# ML estimates for materials that may not exist

ML-r2SCAN gives Rh4Ir2Sc12MgCa2 (space group Pmm2, no. 25) a reflectivity for light of wavelength 650 nm of 51.2 %.

ML-r2SCAN gives ZnCd3Cu4Rh4Au4 (space group Pmmm) a reflectivity for light of wavelength 650 nm of 58.6 %.

ML-r2SCAN predicts that Ta2NbMo2 (space group C2/m) has a reflectivity for light of wavelength 650 nm of 59.4 %.

ML-r2SCAN predicts that ZnPt14Ge (space group P4/mmm, no. 123) has a reflectivity for light of wavelength 650 nm of 71.9 %.

ML-r2SCAN predicts that Ca2As4SnSb3 (space group P-4m2, no. 115) has a reflectivity for light of wavelength 650 nm of 50.5 %.

ML-r2SCAN+rVV10 gives Tl5Y6N (space group C2/m, no. 12) a reflectivity for light of wavelength 650 nm of 54.5 %.

ML-r2SCAN+rVV10 gives AuAg2S2 (space group I4/mmm, no. 139) a reflectivity for light of wavelength 650 nm of 21.3 %.

ML-r2SCAN predicts that Pd11Cu2Mg2La3 (space group I4/mmm, no. 139) has a reflectivity for light of wavelength 650 nm of 53.5 %.

ML-r2SCAN predicts that Pt3BaP (space group P4mm, no. 99) has a reflectivity for light of wavelength 650 nm of 53.5 %.

ML-r2SCAN+rVV10 predicts that ZnIrBa2N (space group P4/mmm, no. 123) has a reflectivity for light of wavelength 650 nm of 54.0 %.

ML-r2SCAN predicts that WSb2O (space group C2/m, no. 12) has a reflectivity for light of wavelength 650 nm of 48.8 %.

ML-r2SCAN predicts that Cu5Ni2Zr (space group I4/mmm, no. 139) has a reflectivity for light of wavelength 650 nm of 59.7 %.

ML-r2SCAN gives Nb15Al2SiRuRh8 (space group C2/m) a reflectivity for light of wavelength 650 nm of 63.1 %.

ML-r2SCAN gives Ir4NiSc11Er3Li3 (space group Fm-3m, no. 225) a reflectivity for light of wavelength 650 nm of 48.2 %.

ML-r2SCAN gives Sc2GeP (space group Cmcm, no. 63) a reflectivity for light of wavelength 650 nm of 41.7 %.

ML-r2SCAN gives Ag3PdLa4 (space group Pmm2, no. 25) a reflectivity for light of wavelength 650 nm of 59.4 %.

ML-r2SCAN+rVV10 gives Sr4Ba2As3O2 (space group I4/mmm, no. 139) a reflectivity for light of wavelength 650 nm of 14.5 %.

ML-r2SCAN gives Mn4Sr3Ge5 (space group P2/m, no. 10) a reflectivity for light of wavelength 650 nm of 44.8 %.

ML-r2SCAN predicts that Ag3ZnTl6Sb2 (space group C2/m, no. 12) has a reflectivity for light of wavelength 650 nm of 66.7 %.

ML-r2SCAN predicts that Ni4Zn3Ba12N (space group P-1, no. 2) has a reflectivity for light of wavelength 650 nm of 47.3 %.

ML-r2SCAN gives Pd3Te4 (space group Fd-3m) a reflectivity for light of wavelength 650 nm of 67.7 %.

ML-r2SCAN gives Zn3Pd4CuSr2 (space group P-4m2, no. 115) a reflectivity for light of wavelength 650 nm of 62.8 %.

ML-r2SCAN predicts that Nd2RuIr3Al4 (space group P-4m2) has a reflectivity for light of wavelength 650 nm of 54.7 %.

ML-r2SCAN predicts that PdZnLa2 (space group P21/m, no. 11) has a reflectivity for light of wavelength 650 nm of 62.7 %.

ML-r2SCAN predicts that CdMg2Y3 (space group P-3m1, no. 164) has a reflectivity for light of wavelength 650 nm of 53.3 %.

ML-r2SCAN predicts that Sr2Ge3Al9 (space group Cmcm, no. 63) has a reflectivity for light of wavelength 650 nm of 66.5 %.

ML-r2SCAN predicts that thulium dihydride (space group Fm-3m, no. 225) has a reflectivity for light of wavelength 650 nm of 11.6 %.

ML-r2SCAN gives SnInPt (space group F-43m, no. 216) a reflectivity for light of wavelength 650 nm of 48.1 %.

ML-r2SCAN gives AgIn6Au (space group P4/mmm) a reflectivity for light of wavelength 650 nm of 86.4 %.

ML-r2SCAN+rVV10 gives Zn3ScZr18LuSb4As (space group R3m, no. 160) a reflectivity for light of wavelength 650 nm of 54.8 %.

ML-r2SCAN gives BiAl3Pt4La2 (space group P-4m2, no. 115) a reflectivity for light of wavelength 650 nm of 59.5 %.

ML-r2SCAN predicts that AuPd4Sc (space group F-43m, no. 216) has a reflectivity for light of wavelength 650 nm of 59.5 %.